1. PrLa3S6 [P21/m]: ML-HSE06 electronic dielectric constant 5.91
2. DyFe2Ge6Se [Pnma]: ML-r2SCAN resistivity ρ at 300 K 97 uOhm cm
3. SrY6Sc6S19 [Cmmm], V_S: ML-DD-RSH-CAM (remark: further charges may be stable) (+/0) charge transition level above the VBM 2.56 eV
4. HfZr3LaN3(100) [Pm-3m]: ML-r2SCAN surface energy σ 1.25 J/m^2
5. Ba2ScTaO6 [Fm-3m], vanadium-on-Ta substitution: ML-HSE06 (remark: further charges may be stable) (0/-) charge transition level above the VBM 2.39 eV
6. C6H8I4N4Ge [Amm2]: ML-r2SCAN+rVV10 hole effective mass m_h* 1.06 mₑ
7. Ni78La13P9 amorphous alloy: ML-r2SCAN (remark: a learned potential made the glass; the modulus is about 15% above a fully relaxed glass's) modulus of elasticity 91 GPa
8. CrSi3/ZrO2, with 4.5 O/nm² at the interface: ML-r2SCAN (remark: a learned potential made the glass) W_sep (unrelaxed) 3.00 J/m^2
9. LiBr (100)/LaMg3 (100) interface: ML-r2SCAN+rVV10 (remark: this method failed a lab check) W_sep 0.52 J/m^2
10. Sn4Se3 [R-3m], diffusion of interstitial Sn, path: the easiest: ML-r2SCAN+rVV10 on a learned potential's paths diffusion barrier 0.36 eV
11. Rh2Ge/O-terminated diamond (111) stack: ML-r2SCAN with HSE06 band edges (remark: this method failed a lab check) Schottky barrier Φ_n 3.90 eV
12. TaMoN/AlN (0001) stack: ML-r2SCAN with HSE06 band edges (remark: this method failed a lab check) Schottky barrier Φ_n 2.77 eV